ML-r²SCAN predicts that a-P0.76La0.24O2.26 (remark: a learned potential made the glass) has a static dielectric constant of 7.8.
ML-r²SCAN predicts that amorphous Ta59Ge19Ti16Hf6 oxide (remark: a learned potential made the glass) has a static dielectric constant of 16.4.
ML-r²SCAN predicts that a-ZrSiTiOxNy (Zr:Si:Ti = 38:34:28, O:N = 93:7) (remark: a learned potential made the glass) has a static dielectric constant of 15.4.
ML-r²SCAN predicts that a-Si0.11Te0.14Se0.75 (remark: a learned potential made the glass) has a static dielectric constant of 10.5.
ML-r²SCAN predicts that amorphous Hf71Si24La5 oxynitride with 12% N (remark: a learned potential made the glass) has a static dielectric constant of 16.0.
ML-r²SCAN predicts that a-Ta0.41Y0.33Zr0.26O2.04 (remark: a learned potential made the glass) has a static dielectric constant of 20.6.
ML-r²SCAN predicts that amorphous Ge40Te28S24Se8 (remark: a learned potential made the glass) has a static dielectric constant of 16.7.
ML-r²SCAN predicts that amorphous Si57B27Na16 oxide (remark: a learned potential made the glass) has a static dielectric constant of 4.53.